These calculated values have been blurred a little, so none is exact

compound  case  functional  reaction energy gain for Nb_Hf(0) + v_O(+1) → Nb_Hf–v_O(+1) [eV]
monoclinic HfO2  Nb_Hf-V_O pair  approximate HSE06  0.55